Surrogate-model predictions (not simulated directly):

1. C21H16Ni3 [Pnna, #52]: ML-r2SCAN+rVV10 calculated density 1.9 g/cm³
2. Zn2TiAuAs [P4/mmm]: ML-r2SCAN calculated density 9.0 g/cm³
3. Ti8Mn7Ni4RhAu12 [P3m1, #156]: ML-r2SCAN calculated density 12 g/cm³
4. NaCaSn3GeAs4 [R3m, #160]: ML-r2SCAN calculated density 5.1 g/cm³
5. Pt2AgZn [R3m, #160]: ML-r2SCAN calculated density 15 g/cm³
6. ZnGa4Cu4TeO14 [P4/nmm, #129]: ML-r2SCAN+U calculated density 6.1 g/cm³
7. CaSi2Ag3 [Pba2, #32]: ML-r2SCAN calculated density 6.0 g/cm³
8. RbAgNpTe3 [Cmcm, #63]: ML-r2SCAN+rVV10 calculated density 6.6 g/cm³
9. TcFe14Co [Cmmm, #65]: ML-r2SCAN calculated density 8.3 g/cm³
10. MgInAlS4 [P4122, #91]: ML-r2SCAN+rVV10 calculated density 3.4 g/cm³
11. Pb2MnGe2O7Br [P4bm, #100]: ML-HSE06 calculated density 6.5 g/cm³
12. Cs3ZnSi3H9 [P1, #1]: ML-r2SCAN calculated density 2.8 g/cm³
13. Ba3Hf8Sc12As6P17 [P63/mmc, #194]: ML-r2SCAN calculated density 5.7 g/cm³
14. BaTiAsF [P4/nmm]: ML-r2SCAN calculated density 5.2 g/cm³
15. C4H8CuN2O6 [P21/c, #14]: ML-r2SCAN+rVV10 calculated density 2.1 g/cm³
16. TiNbNi9Al [P4mm]: ML-r2SCAN calculated density 8.5 g/cm³